Estimated by a model fitted to DFT

1. Hf<sub>5</sub>Te<sub>4</sub>(100) [I4/m]/Co<sub>2</sub>MnSn(111) [Fm-3m] interface: surrogate r2SCAN+rVV10 interface separation energy 2.4 J m⁻²
2. Pnma PtSi(011) on Pbcm PbO(100): surrogate r2SCAN+rVV10 (remark: this method failed a lab check: work of separation) interface separation energy 0.5 J m⁻²
3. I-42m Cu2CdGeSe4(001) on P4/nmm LaOBr(001): surrogate r2SCAN+rVV10 interface separation energy 0.4 J m⁻²
4. HfIr<sub>3</sub>(111) [Pm-3m]/AlF<sub>3</sub>(0001) [R-3c] interface: surrogate r2SCAN+rVV10 (remark: this method failed a lab check: work of separation) interface separation energy 1.3 J m⁻²
5. Be(0001) [P6<sub>3</sub>/mmc]/NbB<sub>2</sub>(10-11) [P6/mmm] interface: surrogate r2SCAN+rVV10 interface separation energy 2.8 J m⁻²
6. Mo<sub>2</sub>GaC(0001) [P6<sub>3</sub>/mmc]/SrAg<sub>5</sub>(0001) [P6/mmm] interface: surrogate r2SCAN+rVV10 interface separation energy 2.9 J m⁻²
7. interface between Na(110) and Sr-terminated orthorhombic perovskite-structured SrZrO<sub>3</sub>(010): surrogate r2SCAN+rVV10 (remark: this method failed a lab check: a work of adhesion's change between two substrates) work of interfacial separation per unit area 0.5 J m⁻²
8. GdSb(100) [Fm-3m]/GdInO<sub>3</sub>(10-10) [P6<sub>3</sub>cm] interface: surrogate r2SCAN+rVV10 (remark: this method failed a lab check: work of separation) interface separation energy 1.2 J m⁻²
9. Pm-3m YPd3(100) on Fm-3m LiF(100): surrogate r2SCAN+rVV10 (remark: this method failed a lab check: work of separation) interface separation energy 0.8 J m⁻²
10. Pca21 ZrO2(100) on R-3m Sb2Te2Se(0001): surrogate r2SCAN+rVV10 interface separation energy 0.3 J m⁻²
11. FeP<sub>2</sub>(010) [Pnnm]/SiO<sub>2</sub>(101) [I-42d] interface: surrogate r2SCAN+rVV10 interface separation energy 1.7 J m⁻²
12. Au(111) [Fm-3m]/NbIr<sub>3</sub>(110) [Pm-3m] interface: surrogate r2SCAN+rVV10 interface separation energy 3.4 J m⁻²
13. I4/mcm Ni2B(211) on F-43m BeSe(110): surrogate r2SCAN+rVV10 (remark: this method failed a lab check: work of separation) interface separation energy 1.3 J m⁻²
14. Y<sub>2</sub>SiO<sub>5</sub>(11-1) [C2/c]/SrCaSi(001) [Pnma] interface: surrogate r2SCAN+rVV10 interface separation energy 1.2 J m⁻²
15. Ni<sub>3</sub>Si(111) [Pm-3m]/TiGe<sub>2</sub>(010) [Fddd] interface: surrogate r2SCAN+rVV10 interface separation energy 3.2 J m⁻²
16. CrSBr(001) [Pmmn]/InN(10-10) [P6<sub>3</sub>mc] interface: surrogate r2SCAN+rVV10 interface separation energy 0.3 J m⁻²
17. R-3m PtCoO2(0001) on P-62m TaN(10-10): surrogate r2SCAN+rVV10 interface separation energy 5.9 J m⁻²
18. Nb<sub>3</sub>B<sub>4</sub>(101) [Immm]/RbO(011) [Immm] interface: surrogate r2SCAN+rVV10 (remark: this method failed a lab check: work of separation) interface separation energy 1.7 J m⁻²
19. Im-3m K(111) on Pbam Y4C5(010): surrogate r2SCAN+rVV10 interface separation energy 1 J m⁻²
20. Co<sub>2</sub>FeAl(111) [Fm-3m]/Ca<sub>3</sub>BN<sub>3</sub>(110) [P4/mmm] interface: surrogate r2SCAN+rVV10 (remark: this method failed a lab check: work of separation) interface separation energy 2.3 J m⁻²
21. Al(111) [Fm-3m]/TaIr<sub>3</sub>(111) [Pm-3m] interface: surrogate r2SCAN+rVV10 interface separation energy 4.9 J m⁻²
22. Ti(0001) on CaZrO3(001) (orthorhombic perovskite structure): surrogate r2SCAN+rVV10 (remark: this method failed a lab check: a work of adhesion's change between two substrates) work of interfacial separation per unit area 2.5 J m⁻²
23. KMgH<sub>3</sub>(110) [Pm-3m]/CaF<sub>2</sub>(111) [Fm-3m] interface: surrogate r2SCAN+rVV10 interface separation energy 0.5 J m⁻²
24. TiC(100) [Fm-3m]/Hf<sub>3</sub>AlN(001) [Cmcm] interface: surrogate r2SCAN+rVV10 interface separation energy 3.4 J m⁻²
25. interface between Au(111) and fluorite-structured CoSi<sub>2</sub>(110): surrogate r2SCAN+rVV10 (remark: this method has passed no lab check, and failed one on pairs that react) work of interfacial separation per unit area 2.5 J m⁻²
26. Pd<sub>3</sub>Sn(110) [Pm-3m]/Ti<sub>2</sub>AlC(0001) [P6<sub>3</sub>/mmc] interface: surrogate r2SCAN+rVV10 interface separation energy 4.4 J m⁻²
27. Si<sub>3</sub>N<sub>4</sub>(0001) [P6<sub>3</sub>/m]/ZnS(111)A [F-43m] interface: surrogate r2SCAN+rVV10 interface separation energy 1.6 J m⁻²
28. PdSi(111) [Pnma]/TiSi(001) [Pnma] interface: surrogate r2SCAN+rVV10 interface separation energy 2.8 J m⁻²
29. CaBr<sub>2</sub>(010) [Pnnm]/PbTiO<sub>3</sub>(210) [P4mm] interface: surrogate r2SCAN+rVV10 interface separation energy 0.8 J m⁻²
30. Sb(01-15) [R-3m]/Ag(100) [Fm-3m] interface: surrogate r2SCAN+rVV10 interface separation energy 1.1 J m⁻²
31. PdGe(101) [Pnma]/Sr<sub>2</sub>Sn(001) [Pnma] interface: surrogate r2SCAN+rVV10 (remark: this method failed a lab check: work of separation) interface separation energy 1.7 J m⁻²
32. Nb<sub>3</sub>Au(100) [Pm-3n]/C(0001) [P6<sub>3</sub>/mmc] interface: surrogate r2SCAN+rVV10 interface separation energy 1 J m⁻²